Neural-network predictions for materials that may not exist (not calculations):

Calculations on amorphous Si0.53Y0.26B0.21O1.77 with ML-r2SCAN with HSE06's shift (remark: a learned potential made the glass; this method failed a lab check) yield an estimated optical band gap Eg from the Tauc plot of 6.63 eV.
Calculations on amorphous Bi0.64Si0.36O1.68 with ML-r2SCAN with HSE06's shift (remark: a learned potential made the glass; this method failed a lab check) yield an estimated optical band gap Eg from the Tauc plot of 3.77 eV.
With ML-r2SCAN with HSE06's shift, we obtain for amorphous Sb0.74Te0.23Ge0.03 (remark: a learned potential made the glass; this method failed a lab check) an estimated optical band gap Eg from the Tauc plot of 0.27 eV.
Calculations on amorphous B0.57Ti0.23Si0.14Ge0.06O1.72 with ML-r2SCAN with HSE06's shift (remark: a learned potential made the glass; this method failed a lab check) yield an estimated optical band gap Eg from the Tauc plot of 4.75 eV.
With ML-r2SCAN with HSE06's shift, we obtain for amorphous Nb0.36Si0.22Ge0.22Se0.2 (remark: a learned potential made the glass; this method failed a lab check) an estimated optical band gap Eg from the Tauc plot of 2.12 eV.
Calculations on amorphous In0.43Ge0.29As0.28 with ML-r2SCAN with HSE06's shift (remark: a learned potential made the glass; this method failed a lab check) yield an estimated optical band gap Eg from the Tauc plot of 0.44 eV.
Calculations on amorphous Si92Al8 oxynitride with 24% N with ML-r2SCAN with HSE06's shift (remark: a learned potential made the glass; this method failed a lab check) yield an estimated optical band gap Eg from the Tauc plot of 5.78 eV.
Calculations on amorphous Mg0.76Si0.24O1.24 with ML-r2SCAN with HSE06's shift (remark: a learned potential made the glass; this method failed a lab check) yield an estimated optical band gap Eg from the Tauc plot of 5.03 eV.